Machine-learning estimates, not calculations

Compound & Symmetry & Case & Method & Result \\
\hline
gallium mononitride & - & C–N defect pair ($\mathrm{C_{N}}$–$\mathrm{N_{i}}$) & estimated HSE06 & pairing energy (neutral defects, > 0 is attractive) 2.59 eV \\
bixbyite In2O3 & Ia-3 & Sc on In's site next to Sn on In's site & estimated HSE06 & pairing energy (($\mathrm{Sc_{In}}$-$\mathrm{Sn_{In}}$)[+] formed from $\mathrm{Sc_{In}}$[0] + $\mathrm{Sn_{In}}$[+], > 0 is attractive) 0.03 eV \\
ordered Hf$_{0.5}$Zr$_{0.5}$O$_{2}$ & No. 7 & Mg–W defect pair ($\mathrm{Mg_{Zr}}$–$\mathrm{W_{Hf}}$), an ordered alloy & ML-estimated HSE06 & pairing energy (($\mathrm{Mg_{Zr}}$-$\mathrm{W_{Hf}}$)[3−] formed from $\mathrm{Mg_{Zr}}$[2−] + $\mathrm{W_{Hf}}$[−], > 0 is attractive) -0.16 eV \\
cubic diamond (carbon) & - & Au–O defect pair ($\mathrm{Au_{C}}$–$\mathrm{O_{C}}$) & surrogate HSE06 & pairing energy (neutral defects, > 0 is attractive) 5.13 eV \\
gallium monoarsenide & - & C–Cd defect pair ($\mathrm{C_{Ga}}$–$\mathrm{Cd_{Ga}}$) & surrogate HSE06 & pairing energy (neutral defects, > 0 is attractive) 1.84 eV \\
aluminium nitride & - & O–Ta defect pair ($\mathrm{O_{N}}$–$\mathrm{Ta_{Al}}$) & estimated HSE06 & pairing energy (($\mathrm{O_{N}}$-$\mathrm{Ta_{Al}}$)[2+] formed from $\mathrm{O_{N}}$[+] + $\mathrm{Ta_{Al}}$[+], > 0 is attractive) -0.55 eV \\
h-boron nitride & No. 194 & K–O defect pair ($\mathrm{K_{B}}$–$\mathrm{O_{i}}$) & ML-estimated HSE06 & pairing energy (($\mathrm{K_{B}}$-$\mathrm{O_{i}}$)[0] formed from $\mathrm{K_{B}}$[0] + $\mathrm{O_{i}}$[0], > 0 is attractive) 2.74 eV \\
monoclinic hafnium(IV) oxide & - & Lu–Cr defect pair ($\mathrm{Lu_{Hf}}$–$\mathrm{Cr_{i}}$) & ML-HSE06 & pairing energy (neutral defects, > 0 is attractive) 3.72 eV \\
2H-MoS2 & P63/mmc & Ga on Mo's site next to a vacancy of Mo & ML-HSE06 & pairing energy (neutral defects, > 0 is attractive) 1.29 eV \\
alpha-Al2O3 & R-3c & S on O's site next to interstitial H & ML-HSE06 & pairing energy (($\mathrm{S_{O}}$-$\mathrm{H_{i}}$)[3+] formed from $\mathrm{S_{O}}$[2+] + $\mathrm{H_{i}}$[+], > 0 is attractive) -0.28 eV \\
4H-carborundum & - & Ge–Sn defect pair ($\mathrm{Ge_{C}}$–$\mathrm{Sn_{C}}$) & ML-predicted HSE06 & pairing energy (($\mathrm{Ge_{C}}$-$\mathrm{Sn_{C}}$)[0] formed from $\mathrm{Ge_{C}}$[0] + $\mathrm{Sn_{C}}$[0], > 0 is attractive) -0.39 eV \\
antiferrodistortive strontium titanium trioxide & - & Fe–Zn defect pair ($\mathrm{Fe_{Ti}}$–$\mathrm{Zn_{Sr}}$) & ML-estimated HSE06 & pairing energy (($\mathrm{Fe_{Ti}}$-$\mathrm{Zn_{Sr}}$)[+] formed from $\mathrm{Fe_{Ti}}$[+] + $\mathrm{Zn_{Sr}}$[0], > 0 is attractive) 0.11 eV \\
monoclinic zirconium(IV) oxide & - & As–O defect pair ($\mathrm{As_{Zr}}$–$\mathrm{O_{i}}$) & surrogate HSE06 & pairing energy (($\mathrm{As_{Zr}}$-$\mathrm{O_{i}}$)[2+] formed from $\mathrm{As_{Zr}}$[+] + $\mathrm{O_{i}}$[+], > 0 is attractive) 0.21 eV \\
rutile GeO2 & P42/mnm & Ba on Ge's site next to N on O's site & ML-estimated HSE06 & pairing energy (neutral defects, > 0 is attractive) 0.91 eV \\
zinc-blende ZnS & No. 216 & P–Te defect pair ($\mathrm{P_{S}}$–$\mathrm{Te_{S}}$) & ML-estimated HSE06 & pairing energy (neutral defects, > 0 is attractive) 0.29 eV \\
elemental silicon & - & Bi–Co defect pair ($\mathrm{Bi_{Si}}$–$\mathrm{Co_{i}}$) & ML-estimated HSE06 & pairing energy (neutral defects, > 0 is attractive) 0.24 eV \\
zinc-blende Si$_{0.5}$Ge$_{0.5}$ & - & Cu–N defect pair ($\mathrm{Cu_{Si}}$–$\mathrm{N_{i}}$), an ordered alloy & estimated HSE06 & pairing energy (Fermi level at the conduction band minimum, > 0 is attractive) 0.16 eV \\
rutile tin(IV) oxide & - & Cl–Nb defect pair ($\mathrm{Cl_{O}}$–$\mathrm{Nb_{Sn}}$) & ML-HSE06 & pairing energy (($\mathrm{Cl_{O}}$-$\mathrm{Nb_{Sn}}$)[2+] formed from $\mathrm{Cl_{O}}$[+] + $\mathrm{Nb_{Sn}}$[+], > 0 is attractive) -0.37 eV \\
beta-trisilicon tetranitride & - & Sc–O defect pair ($\mathrm{Sc_{Si}}$–$\mathrm{O_{i}}$) & ML-HSE06 & pairing energy (($\mathrm{Sc_{Si}}$-$\mathrm{O_{i}}$)[3−] formed from $\mathrm{Sc_{Si}}$[−] + $\mathrm{O_{i}}$[2−], > 0 is attractive) -0.44 eV \\
β-Ga2O3 & C2/m & I on O's site next to interstitial Mn & ML-predicted HSE06 & pairing energy (($\mathrm{I_{O}}$-$\mathrm{Mn_{i}}$)[2+] formed from $\mathrm{I_{O}}$[+] + $\mathrm{Mn_{i}}$[+], > 0 is attractive) -0.37 eV \\